Surrogate-model predictions

ML-estimated HSE06 gives a nearest-neighbor Mg_Si–Si_C pair in 4H-SiC [P6₃mc, no. 186] a pairing energy (energy cost of separating the pair) for Mg_Si (q = 0) + Si_C (q = 0) -> (Mg_Si–Si_C) (q = 0) of 1.42 eV.
estimated HSE06 predicts that a substitutional lutetium atom neighboring a vanadium interstitial in diamond cubic Si [Fd-3m, no. 227] has a pairing energy (energy cost of separating the pair) for Lu_Si (q = 0) + vanadiumᵢ (q = +1) -> (Lu_Si–vanadiumᵢ) (q = +1) of 1.24 eV.
ML-estimated HSE06 predicts that Al on Hf's site next to interstitial N in HfO2 [Pca21] has a pairing energy (energy cost of separating the pair) for Al_Hf (q = -1) + Nᵢ (q = +3) -> (Al_Hf–Nᵢ) (q = +2) of 2.36 eV.
ML-HSE06 gives a nearest-neighbor Na_Ga–Clᵢ pair in wurtzite GaN a pairing energy (energy cost of separating the pair) for Na_Ga (q = -1) + Clᵢ (q = +1) -> (Na_Ga–Clᵢ) (q = 0) of 1.56 eV.
ML-predicted HSE06 predicts that a nearest-neighbor C_O–Si_Al pair in theta-Al₂O₃ has a pairing energy (energy cost of separating the pair) for neutral defects of 3.98 eV.